Machine-learning estimates, not calculations

Task: estimate the ML-r²SCAN+rVV10 result for the ScSi(010) (Cmcm)/SrMg(100) (Pm-3m) interface.
Answer: work of separation (WoS) 1.5 J m⁻²

Task: estimate the ML-r²SCAN+rVV10 result for the Zr(10-10) (P6$_{3}$/mmc)/Ru$_{4}$Si$_{3}$(001) (Pnma) interface.
Answer: work of separation (WoS) 4.6 J m⁻²